Estimates, from a fitted model

For each compound: ML-estimated modulus of elasticity [gigapascals]; ML-estimated thermal conductivity λ [W/(cm K)]; ML-estimated Debye temperature [K]; ML-estimated formation enthalpy per atom [eV/atom]; ML-estimated linear thermal expansion coefficient [ppm/K]
Mn3S0.1Cu0.9N0.95 is 210, 0.11, 439, -0.28, 12.4
Mo4Br2O15 is 47, 0.019, 261, -1.36, 25.5
CrNbTaTiVC5 is 460, 0.15, 711, -0.59, 7.9
Ti3Si2 is 250, 0.19, 592, -0.81, 10.1
V4Fe is 180, 0.29, 455, -0.10, 9.2
Sr0.97Ca0.03CuSb is 80, 0.030, 278, -0.74, 15.8
V0.69Mn0.31 is 190, 0.28, 491, -0.15, 9.5
LiAl(SeO4)2 is 80, 0.032, 421, -1.56, 15.9
Co2.98Sn0.85Ge0.15 is 170, 0.22, 344, -0.07, 13.7
F0.89In0.11 is 21, 0.019, 206, -1.15, 28.5
TmP0.9I0.1O4 (space group I41/amd) is 160, 0.062, 472, -3.29, 6.7
RuC is 400, 0.73, 587, 0.11, 6.0
Nb1.96Co1.04 (space group P63/mmc, #194) is 190, 0.14, 351, -0.12, 8.7
Ba3ON3H is 49, 0.015, 218, -1.19, 17.0
Ti0.8W0.2C is 502, 0.29, 795, -0.84, 7.7
B2Mn2Rh is 280, 0.16, 520, -0.41, 10.0